| compound | method | remark | work of separation [J/m²] |
|---|---|---|---|
| cubic InP(110) with a cubic BeS(110) overlayer | ML-r2SCAN+rVV10 | this method failed a lab check | 0.33 |